Ga₃TaSr₆Sb₂O₁₈ (I4/m) / ML-r²SCAN (remark: without LO-TO splitting) / highest optical phonon frequency at Γ 832 cm^-1
TcCuF₆ (P1̄) / ML-PBEsol+U / static dielectric constant 6.41